Estimated by a model fitted to DFT

| Compound | Space group | System | Method | Remark | Result |
|---|---|---|---|---|---|
| rutile SnO2 | - | magnesium substituting for tin beside a fluorine atom occupying an oxygen site | ML-HSE06 | shallow levels aren't counted | 0/-1 thermodynamic level (from VBM) 0.9 eV |
| θ-Al2O3 | - | first-neighbour pair formed by Ba substituting for Al and one Ga atom in place of a host Al atom | ML-estimated HSE06 | shallow levels aren't counted | ε(0/-1) − E_V 1.66 eV |
| h-BN | P63/mmc | complex of Sr on the B sublattice and the F interstitial at nearest-neighbour separation | ML-estimated HSE06 | shallow levels aren't counted | ε(+2/+1) above the valence band maximum 0.3 eV |
| wurtzite GaN | - | Li on Ga's site next to a vacancy of Ga | ML-predicted HSE06 | shallow levels aren't counted | (-3/-4) level measured from the valence band maximum 2.61 eV |
| hafnon (HfSiO4) | - | Na on the Hf site next to Ti at a Si site | ML-predicted HSE06 | shallow levels aren't counted | position of the +2/+1 level above the VBM 0.02 eV |
| cubic diamond (C) | - | interstitial Be next to a Co_i interstitial | ML-estimated HSE06 | shallow levels aren't counted | ε(+1/0) − E_V 3.71 eV |
| beta-Si3N4 | - | Ga occupying one Si site immediately neighbouring C at a site normally held by N | ML-predicted HSE06 | shallow levels aren't counted | -1/-2 charge-state transition energy above the VBM 3.06 eV |
| cubic BAs | F-43m | K on B's site next to interstitial F | ML-estimated HSE06 | shallow levels aren't counted | +1/-1 thermodynamic level (from VBM) 0.47 eV |
| 4H-SiC | - | complex of Ga at a Si site and a Ni_i interstitial | ML-HSE06 | shallow levels aren't counted | ε(0/-1) referenced to the valence band edge 1.71 eV |
| 2H-MoS2 | - | As_Mo substitution next to substitutional Zn on the Mo sublattice | ML-predicted HSE06 | shallow levels aren't counted | energy of the -2/-3 transition above the valence band top 1.26 eV |
| tetragonal SrTiO3 | I4/mcm | substitutional Sn on the Sr site next to a single Zr atom replacing Sr | surrogate HSE06 | shallow levels aren't counted | E(+4/+2) − E_VBM 2.58 eV |
| alpha-quartz GeO2 | P3121 | 1NN complex of Fe substituting for Ge with an extra Li atom between lattice sites | ML-HSE06 | shallow levels aren't counted | transition level above valence band (+2/+1) 0.37 eV |
| bixbyite In2O3 | - | C at an interstitial site in the first coordination shell of Ti substituting for In | ML-estimated HSE06 | shallow levels aren't counted | transition level above valence band (+5/+3) 1.4 eV |
| rock-salt MgO | - | first-neighbour pair formed by one As atom in place of a host Mg atom and the Cu_i defect | surrogate HSE06 | shallow levels aren't counted | +3/+2 level, VBM-referenced 1.97 eV |
| HfZrO4 | Pc | substitutional Ge on the Hf site paired with one N atom in place of a host O atom at nearest-neighbour distance, an ordered alloy | estimated HSE06 | shallow levels aren't counted | ε(-1/-3) above the valence band maximum 4.66 eV |
| bulk 2H-WSe2 | - | Ti substituting for W next to Ti replacing a W atom | estimated HSE06 | shallow levels aren't counted | transition level above valence band (-1/-2) 0.54 eV |